Estimates, from a fitted model

Columns: ML-estimated atomic volume [Å³ per atom]; ML-estimated enthalpy of formation [eV/atom]; ML-estimated thermal conductivity [W/(cm K)]; ML-estimated bulk modulus B [gigapascals]
K2 Se2 Sr1: 34 -1.72 0.0240 25.4
K12 O4 Sn8 V1: 31 -0.82 0.0108 22.2
B3 Br1 Co3 O9 Pb2: 12.9 -1.82 0.0185 74
Cd2 F12 Hg3 Rb2: 16.5 -2.14 0.0087 52
BaGe3Cr: 21 -0.41 0.0197 62
Be2 Ge2 Sc1: 14.4 -0.43 0.235 95
Bi1 La1 O6 Ru1: 14.3 -1.92 0.0242 112
C2 Na2 O6 Sr1 (R-3, no. 148): 12.5 -2.20 0.0153 51